Q: What does ML-DFT (r2SCAN) give for Nb$_5$V$_2$Rh$_2$W$_4$ (Cm, No. 8)?
A: The ρλ is 13.6 ×10⁻¹⁶ Ω m².

Q: What does ML-r²SCAN+rVV10 give for Pb$_3$Se$_2$S$_2$ (Pm$\bar{3}$m, No. 221)?
A: The ρλ is 21.0 ×10⁻¹⁶ Ω m².

Q: What does ML-r²SCAN+rVV10 give for Ca$_9$Sb$_3$N$_2$ (P$\bar{3}$m1, No. 164)?
A: The ρλ is 52.8 ×10⁻¹⁶ Ω m².

Q: What does ML-DFT (r2SCAN) give for ThCu$_2$Ge$_2$ (I4/mmm, No. 139)?
A: The ρλ is 21.3 ×10⁻¹⁶ Ω m².

Q: What does ML-DFT (r2SCAN) give for CaAg$_2$ (Cmcm, No. 63)?
A: The ρλ is 14.6 ×10⁻¹⁶ Ω m².

Q: What does ML-r²SCAN+rVV10 give for BaCu (R-3m)?
A: The ρλ is 29.7 ×10⁻¹⁶ Ω m².

Task: estimate the ML-DFT (r2SCAN) result for Y4MnV10B24P8 (Pmm2).
Answer: ρλ 36.0 ×10⁻¹⁶ Ω m²

Q: What does ML-r²SCAN+rVV10 give for Y$_3$S$_4$ (I$\bar{4}$3d, No. 220)?
A: The ρλ is 22.7 ×10⁻¹⁶ Ω m².

Task: estimate the ML-r²SCAN+rVV10 result for V2SiSe5 (C2/m).
Answer: ρλ 170 ×10⁻¹⁶ Ω m²

Task: estimate the ML-DFT (r2SCAN) result for Sr3Ti3Mn7Ag2Au2 (P2/m).
Answer: ρλ 33.6 ×10⁻¹⁶ Ω m²

Task: estimate the ML-DFT (r2SCAN) result for Hf$_2$BeIrPd$_3$Pt$_5$ (I4/mmm, No. 139).
Answer: ρλ 16.2 ×10⁻¹⁶ Ω m²

Task: estimate the ML-DFT (r2SCAN) result for CaYPtSi$_3$ (Imm2, No. 44).
Answer: ρλ 20.2 ×10⁻¹⁶ Ω m²

Q: What does ML-DFT (r2SCAN) give for CaLiPd (Pnma, No. 62)?
A: The ρλ is 19.1 ×10⁻¹⁶ Ω m².

Task: estimate the ML-DFT (r2SCAN) result for Sr2RhAgGa4 (Amm2).
Answer: ρλ 17.8 ×10⁻¹⁶ Ω m²

Task: estimate the ML-DFT (r2SCAN) result for Ca$_{17}$Al$_2$Zn$_2$Cu$_7$ (I4/mmm, No. 139).
Answer: ρλ 33.8 ×10⁻¹⁶ Ω m²

Q: What does ML-DFT (r2SCAN) give for TiFeGa$_{14}$ (P4/mmm, No. 123)?
A: The ρλ is 17.0 ×10⁻¹⁶ Ω m².

Q: What does ML-DFT (r2SCAN) give for Zr$_3$FeSi$_3$ (C2/m, No. 12)?
A: The ρλ is 41.7 ×10⁻¹⁶ Ω m².

Task: estimate the ML-r²SCAN+rVV10 result for S$_2$In$_2$Sb$_5$ (Pmmn, No. 59).
Answer: ρλ 49.5 ×10⁻¹⁶ Ω m²

Task: estimate the ML-DFT (r2SCAN) result for SrSc$_3$Au$_2$ (Pmc2$_1$, No. 26).
Answer: ρλ 30.2 ×10⁻¹⁶ Ω m²

Q: What does ML-DFT (r2SCAN) give for ZrRuMnCo (I4/mmm)?
A: The ρλ is 16.5 ×10⁻¹⁶ Ω m².

Q: What does ML-DFT (r2SCAN) give for Ag$_6$In$_2$Zn (P$\bar{1}$, No. 2)?
A: The ρλ is 11.7 ×10⁻¹⁶ Ω m².

Q: What does ML-DFT (r2SCAN) give for Pd$_4$AuSn (C2/m, No. 12)?
A: The ρλ is 11.3 ×10⁻¹⁶ Ω m².

Task: estimate the ML-DFT (r2SCAN) result for ordered YMg$_{0.5}$Zn$_{0.5}$Ag (I4/mmm, No. 139).
Answer: ρλ 14.4 ×10⁻¹⁶ Ω m²

Q: What does ML-DFT (r2SCAN) give for Zr$_4$AuZn$_3$ (P4/mmm, No. 123)?
A: The ρλ is 19.3 ×10⁻¹⁶ Ω m².

Task: estimate the ML-DFT (r2SCAN) result for Mn$_2$Zn$_2$CoSi$_4$Ir$_3$ (P4/mmm, No. 123).
Answer: ρλ 23.1 ×10⁻¹⁶ Ω m²

Task: estimate the ML-DFT (r2SCAN) result for Y$_2$Sc$_3$Ti$_3$CuAu$_5$ (Pm, No. 6).
Answer: ρλ 35.7 ×10⁻¹⁶ Ω m²

Task: estimate the ML-DFT (r2SCAN) result for Hf$_2$Mo$_3$ (I4/mmm, No. 139).
Answer: ρλ 7.8 ×10⁻¹⁶ Ω m²

Q: What does ML-DFT (r2SCAN) give for Y4AuGa12 (Im-3m)?
A: The ρλ is 20.4 ×10⁻¹⁶ Ω m².

Q: What does ML-DFT (r2SCAN) give for Y$_3$Pd$_2$Zn (P$\bar{3}$m1, No. 164)?
A: The ρλ is 14.1 ×10⁻¹⁶ Ω m².

Q: What does ML-DFT (r2SCAN) give for Zn$_4$Au$_2$N (I4/mmm, No. 139)?
A: The ρλ is 14.5 ×10⁻¹⁶ Ω m².

Task: estimate the ML-DFT (r2SCAN) result for Cu$_2$PtSe$_4$ (Imma, No. 74).
Answer: ρλ 26.6 ×10⁻¹⁶ Ω m²

Task: estimate the ML-DFT (r2SCAN) result for La$_8$Zn$_2$Al (C2/m, No. 12).
Answer: ρλ 24.8 ×10⁻¹⁶ Ω m²